We used a machine-learned model to estimate what the named method would give for every value below; these are not calculations or measurements. Some random noise has been added.

Question: For a single S atom replacing Ge at the junction of NiSi and Ge(111) (remark: an idealized interface), what is the minimum segregation energy (interface minus semiconductor interior, at the most favourable site) in ML-predicted r2SCAN? Answer: -2.53 eV.
For Ti at an interstitial site with interstitial Mo as its nearest neighbour in AlN, the pair binding strength (energy by which the neutral pair lies below its separate neutral constituents) expected from ML-predicted HSE06 is 2.9 eV.
For reference, the ML-predicted r2SCAN bulk-to-interface transfer energy (dopant energy at the best interface site minus that in the semiconductor) for an extra H atom between lattice sites at the interface that Si(001) forms with amorphous HfTiO4 (remark: an idealized interface; a learned potential made the glass) is -0.94 eV.
The table lists the ML-predicted HSE06 binding energy (cost of moving the two defects far apart, all species neutral) for AlN (P63mc) containing a vacant Al site and Cd at a site normally held by Al as nearest neighbours as about 0.7 eV.
In the case of the Ni interstitial with the C_i defect as its nearest neighbour in Si (Fd-3m), the complex binding energy (sum of the two neutral formation energies minus that of the neutral pair) from ML-predicted HSE06 is about 1.2 eV.
With the ML-predicted r2SCAN+rVV10 functional, the interfacial work of separation (both surfaces relaxed, impurity retained by the one that binds it more strongly) for an overlayer of Os(0001) on corundum-type Al2O3(0001) with S at an areal density of 5.1 nm^-2 at the buried interface (remark: this method failed a lab check: a work of adhesion's change between two substrates) works out to 0.8 J/m2.
In the ML-predicted HSE06 description of the Ru_i defect with N substituting for Si as its nearest neighbour in SiGe, ordered as zinc blende (the real alloy is random), the binding energy (separated minus paired, all defects neutral) is 1.3 eV.
We report the ML-predicted HSE06 binding energy of the added interstitial for germanium containing the Zn_i defect attached to a single N4V defect (remark: all defects neutral) as about 1.87 eV.
Next is an interface between Au2Ga and Si(001) containing one B atom in an interstitial position (remark: an idealized interface), where ML-predicted r2SCAN puts the interfacial segregation energy at -2.47 eV.
ML-predicted HSE06 | an interstitial H atom directly beside the Pd_i defect in SiGe | neutral-pair binding energy (positive when the pair is more stable than its separate neutral parts) | 1.4 eV
If ML-predicted HSE06 is used for the nearest-neighbour configuration of Hf substituting for Ti and vanadium at an interstitial site in tetragonal SrTiO3, the resulting pair stabilization energy (energy saved by combining two neutral defects into a neutral complex) is 0.5 eV.
Estimated interface segregation energy for one Nb atom in an interstitial position at the interface of W on Ge(001) (remark: an idealized interface) (ML-predicted r2SCAN): about -3.1 eV.
With ML-predicted HSE06, the complex binding energy (sum of the two neutral formation energies minus that of the neutral pair) for the 1NN complex of the Mn interstitial with the Bi-on-O substitution in hexagonal La2O3 is 3.61 eV.
The ML-predicted r2SCAN number for the best-site segregation energy of an interface between PtGe and Si(111) containing a substitutional Sn atom (remark: an idealized interface) is about -0.15 eV.
The impurity-modified work of separation obtained with ML-predicted r2SCAN+rVV10 for Au(111)/ZrO2(001) (baddeleyite structure) with S at a coverage of 0.35 ML between film and substrate (remark: this method failed a lab check: a work of adhesion's change between two substrates) is about 0.3 J/m2.
We consider an extra Pd atom between lattice sites and the Ge_Sr substitutional defect on neighbouring sites in tetragonal SrTiO3 (remark: all defects neutral), for which the ML-predicted HSE06 pairwise binding energy is 2.6 eV.
